Q: What does ML-r2SCAN meta-GGA give for a pair of Si_S and S_Si antisite defects in ZrSiS (P4/nmm) (charge: 0)?
A: The total energy change on exchanging the positions of two nearby atoms is 3.43 eV.

Task: estimate the ML-r2SCAN, from the Fermi surface result for TaAs2 (P6222).
Answer: mean free-carrier plasma frequency ω_pl 2.65 eV

Task: estimate the ML-r2SCAN+U result for RbAu(AsO4)2 (P-3m1).
Answer: conduction-band effective mass 2.55 m_0

Q: What does ML-r2SCAN+rVV10 with HSE06 band edges give for Fd-3m ZnGa2O4(100) on P-43m Cu3VSe4(100)?
A: The band offset VBM(ZnGa2O4) − VBM(Cu3VSe4) is -2.67 eV.

Task: estimate the ML-r2SCAN+rVV10 result for LaBi(100) on top of ZrW2(100) (remark: this method failed a lab check).
Answer: work of separation W_sep 2.43 J/m^2

Task: estimate the ML model of a learned potential result for amorphous Y97Ta3 oxide.
Answer: density (d) 4.96 g/cm3

Q: What does ML-r2SCAN meta-GGA give for amorphous Ca0.73Al0.27OxNy (N/(N+O) = 0.43) (remark: a learned potential made the glass)?
A: The static k value is 14.3.

Task: estimate the ML-r2SCAN meta-GGA result for the PdAg3H (100) surface (P4/mmm).
Answer: work function 4.38 eV

Task: estimate the ML-r2SCAN meta-GGA result for the Zr3Al4C6 (10-17) surface (R-3m).
Answer: work function 4.15 eV

Q: What does ML-r2SCAN meta-GGA give for weberite-type Sm3NbO7 (Cmcm)?
A: The hole eff. mass is 1.79 m_0.

Task: estimate the ML-r2SCAN meta-GGA result for cubic HgF2.
Answer: conduction-band effective mass 0.31 m_0

Q: What does ML-r2SCAN meta-GGA give for the Mn8Zn3W21 (011) surface (P212121)?
A: The work function is 4.35 eV.